At the ML-DFT (r2SCAN) level, BiNaTeS (No. 160) shows an energy of formation of -0.75 eV per atom.
According to ML-DFT (r2SCAN), Sn$_{11}$PdSr$_{4}$O$_{16}$ (No. 6) has an energy of formation of -1.80 eV per atom.
According to ML-DFT (r2SCAN), CeAuIn (Pnma) has an energy of formation of -0.76 eV per atom.
According to ML-DFT (r2SCAN), Ir$_{2}$Pt (No. 15) has an energy of formation of 0.04 eV per atom.
According to ML-r2SCAN+U+rVV10, CrScBr$_{3}$Cl$_{3}$ (No. 5) has an energy of formation of -1.67 eV per atom.
According to ML-DFT (r2SCAN), CaLa$_{4}$ThO$_{14}$Br$_{2}$ (No. 2) has an energy of formation of -2.68 eV per atom.
According to ML-r2SCAN+U, Na$_{2}$YVP$_{4}$O$_{14}$ (No. 1) has an energy of formation of -2.79 eV per atom.
At the ML-DFT (r2SCAN) level, Ga$_{2}$CoMn$_{5}$ (No. 115) shows an energy of formation of -0.17 eV per atom.
At the ML-DFT (r2SCAN) level, Dy$_{21}$Mg$_{2}$Te$_{4}$Ru$_{6}$ (No. 1) shows an energy of formation of -0.62 eV per atom.
According to ML-DFT (r2SCAN), SrScCuAs3 (P2/m) has an energy of formation of -0.96 eV per atom.
According to ML-DFT (r2SCAN), Nb$_{2}$ZrMgO$_{8}$ (No. 1) has an energy of formation of -3.16 eV per atom.
According to ML-r2SCAN+rVV10, Bi$_{4}$ZnY$_{2}$ (No. 115) has an energy of formation of -0.59 eV per atom.